# Values estimated by a neural network for materials that may not exist (not calculations)

Formula & Symmetry & Functional & Excess of the least direct gap over the band gap by DD-r2SCANH [eV] \\
\hline
PbNb2O6 & No. 136 & ML-DD-r²SCANH with spin-orbit coupling & 0.033 \\
LiTlAgInS4 & No. 82 & ML-DD-r²SCANH with spin-orbit coupling & 0.001 \\